Surrogate-model predictions

{"compound": "GeO2", "space_group": "P3121", "system": "migration of interstitial carbon, α-quartz, charge +2", "method": "ML-r2SCAN", "rate-limiting migration barrier [eV]": 1.23}
{"compound": "α-Ge", "system": "first-neighbour pair formed by F at an interstitial site and the C_i defect", "method": "surrogate HSE06", "binding energy (positive if they attract) (C_i(0) + F_i(-1) → C_i–F_i(-1)) [eV]": 0.97}
{"compound": "hexagonal La2O3", "system": "S on O's site next to interstitial H", "method": "ML-estimated HSE06", "remark": "shallow levels aren't counted", "transition level above valence band (+7/+5) [eV]": 0.96}
{"compound": "α-Al2O3", "system": "complex of substitutional Ga on the Al site and a single K interstitial at nearest-neighbour separation", "method": "estimated HSE06", "binding energy (positive if they attract) (Ga_Al(-2) + K_i(+1) → Ga_Al–K_i(-1)) [eV]": 1.68}
{"compound": "monoclinic ZrO2", "space_group": "P21/c", "system": "K interstitial beside N in place of one O atom", "method": "estimated HSE06", "remark": "shallow levels aren't counted", "transition level above valence band (+6/+5) [eV]": 0.81}
{"compound": "4H-SiC", "system": "complex of Sn at a Si site and a Fe interstitial", "method": "ML-predicted HSE06", "remark": "shallow levels aren't counted", "energy of the +1/0 transition below the conduction band bottom [eV]": 1.11}
{"compound": "orthorhombic Si2N2O", "system": "first-neighbour pair formed by substitutional S on the O site and a single Cl interstitial", "method": "ML-estimated HSE06", "binding energy evaluated at the valence band's top [eV]": 0.29}
{"compound": "bixbyite In2O3", "space_group": "Ia-3", "system": "beryllium on the indium site next to scandium on the indium site", "method": "estimated HSE06", "binding energy with pair and constituents neutral [eV]": 0.18}
{"compound": "rutile O2Sn", "system": "vanadium interstitial paired with a Sc-on-Sn substitution", "method": "ML-estimated HSE06", "remark": "shallow levels aren't counted", "donor level (+/0) above E_v [eV]": 2.78}
{"compound": "C", "space_group": "Fd-3m", "system": "niobium migration by the interstitial mechanism, diamond-cubic, charge +3", "method": "ML-estimated r2SCAN", "hopping barrier for long-range diffusion [eV]": 2.83}
{"compound": "low quartz (SiO2)", "system": "Li_i-Li_i complex", "method": "ML-estimated HSE06", "charge-neutral pair binding energy [eV]": 3.75}
{"compound": "cuprite Cu2O", "system": "complex of substitutional Sn on the Cu sublattice and W at a Cu site", "method": "ML-HSE06", "remark": "shallow levels aren't counted", "transition level above valence band (+1/0) [eV]": 1.16}
{"compound": "wurtzite GaN", "system": "V_N defect directly beside a single Si atom replacing Ga", "method": "ML-predicted HSE06", "binding energy for all-neutral constituents [eV]": 0.3}
{"compound": "wurtzite AlN", "system": "Sr at an Al site next to a Na interstitial", "method": "ML-predicted HSE06", "neutral binding energy [eV]": 5.25}
{"compound": "cubic BN", "system": "complex of Co at an interstitial site and Zr at a site normally held by B at nearest-neighbour separation", "method": "estimated HSE06", "binding energy, neutral complex from neutral partners [eV]": 2.01}
{"compound": "TaN", "space_group": "P-6m2", "system": "vacancy-mediated Lu diffusion, WC-type, on N's site, paired with a vacancy of N", "method": "estimated r2SCAN", "activation energy for migration [eV]": 4.77}
{"compound": "zinc-blende ZnS", "system": "F at an interstitial site next to the Lu_Zn substitutional defect", "method": "ML-estimated HSE06", "reaction energy gain for Lu_Zn(+1) + F_i(-1) → Lu_Zn–F_i(0) [eV]": 0.95}
{"compound": "2H-MoS2", "space_group": "P63/mmc", "system": "In_Mo-Si_Mo complex", "method": "estimated HSE06", "remark": "shallow levels aren't counted", "-1/-2 level relative to the VBM [eV]": 0.44}
{"compound": "bixbyite Y2O3", "system": "first-neighbour pair formed by Ca at a site normally held by Y and Ti occupying one Y site", "method": "ML-HSE06", "complex binding energy, Ca_Y(0) + Ti_Y(+1) → Ca_Y–Ti_Y(+1) [eV]": 0.44}
{"compound": "CaF2", "system": "+1 state of Cl_F–V_F pair, fluorite-type", "method": "ML-HSE06", "rate-limiting migration barrier [eV]": 1.75}
{"compound": "HfZrO4", "space_group": "Pc", "system": "substitutional P on the Zr sublattice next to an extra, interstitial Cu atom, an ordered alloy", "method": "ML-HSE06", "binding energy (positive if they attract) (Fermi level at mid-gap) [eV]": 0.77}
{"compound": "beta-Ga2O3", "space_group": "C2/m", "system": "Mg on Ga's site next to Mn on Ga's site", "method": "ML-predicted HSE06", "reaction energy gain for Mg_Ga(0) + Mn_Ga(+1) → Mg_Ga–Mn_Ga(+1) [eV]": 0.71}
{"compound": "polar orthorhombic HfO2", "system": "O at a site normally held by Hf with a vacancy on the Hf sublattice as its nearest neighbour", "method": "surrogate HSE06", "remark": "shallow levels aren't counted", "-4/-5 charge-state transition energy above the VBM [eV]": 3.89}
{"compound": "BAs", "space_group": "F-43m", "system": "Ta_i in the +2 charge state, zinc-blende", "method": "ML-predicted HSE06", "kinetic barrier to long-range diffusion [eV]": 2.87}
{"compound": "anatase TiO2", "space_group": "I41/amd", "system": "La on the Ti sublattice in the first coordination shell of the Cu interstitial", "method": "ML-estimated HSE06", "remark": "shallow levels aren't counted", "thermodynamic charge transition level (+3/+2) from the valence band [eV]": 0.66}
{"compound": "InGaZnO4", "space_group": "P2/m", "system": "Co interstitial beside Ca at a Ga site, an ordered alloy", "method": "ML-estimated HSE06", "binding energy (positive if they attract) (Ca_Ga(-1) + Co_i(+2) → Ca_Ga–Co_i(+1)) [eV]": 1.02}
{"compound": "ZnSe", "space_group": "F-43m", "system": "In substituting Zn and migrating via a Zn vacancy [-1], zinc-blende", "method": "estimated r2SCAN", "migration barrier [eV]": 1.56}
{"compound": "beta-Si3N4", "space_group": "P63/m", "system": "C on N's site next to Cd on Si's site", "method": "ML-HSE06", "energy lowering upon pairing, C_N(+1) + Cd_Si(0) → C_N–Cd_Si(+1) [eV]": 2.1}
{"compound": "zinc-blende GaP", "system": "Ca on Ga's site next to Na on Ga's site", "method": "ML-HSE06", "binding energy for all-neutral constituents [eV]": 0.46}
{"compound": "garnet Y3Al5O12", "system": "0 state of S_O with a neighbouring V_O", "method": "ML-predicted r2SCAN", "rate-limiting migration barrier [eV]": 3.66}
{"compound": "wurtzite BeO", "system": "+3 state of P on interstitial sites", "method": "estimated r2SCAN", "kinetic barrier to long-range diffusion [eV]": 2.22}
{"compound": "wurtzite ZnO", "system": "diffusing Ti interstitials with charge +2", "method": "surrogate HSE06", "migration barrier [eV]": 1.18}